ML estimates for real and hypothetical materials

When Ti2AuC in P63/mmc is calculated with ML-DFT-r2SCAN, the B0 is 171 GPa.
When Mo2Mn4Zn3C3 in C2/c is calculated with ML-DFT-r2SCAN, the B0 is 145 GPa.
We ran ML-r2SCAN+U on Mg2Mn(AsO4)2·2H2O in P21/c and found that its B0 is 81 GPa.
We ran ML-DFT-r2SCAN on IrLaMg4 in Pmma and found that its B0 is 49.8 GPa.
We ran ML-DFT-r2SCAN on Ca2CoN2Rh in Pmmm and found that its B0 is 112 GPa.
We ran ML-DFT-r2SCAN on caesium iodate (CsIO3) in I4cm and found that its B0 is 22.3 GPa.
When CoCu3 in Pnma is calculated with ML-DFT-r2SCAN, the B0 is 167 GPa.
When Ag9Ca4Mg2O18Ta3 in P21/c is calculated with ML-DFT-r2SCAN, the B0 is 117 GPa.
When C3Zr4 in I4132 is calculated with ML-DFT-r2SCAN, the B0 is 178 GPa.
We ran ML-DFT-r2SCAN on BiKSe2 in P-3m1 and found that its B0 is 34.3 GPa.
We ran ML-r2SCAN+rVV10 on Ta3Nb5Sn3Sb in P4/mbm and found that its B0 is 160 GPa.
We ran ML-DFT-r2SCAN on CrMoReW4 in Cmm2 and found that its B0 is 306 GPa.
When AgScSn2Sr2Te6 in C2 is calculated with ML-r2SCAN+rVV10, the B0 is 41.0 GPa.
We ran ML-r2SCAN+U on Na2Hf(SO4)2·6H2O in P21/c and found that its B0 is 34.1 GPa.
We ran ML-r2SCAN+rVV10 on C14H6BiClN2O4 in P-1 and found that its B0 is 17.9 GPa.
We ran ML-r2SCAN+U on Ca7O39Sn7V6 in P-1 and found that its B0 is 89 GPa.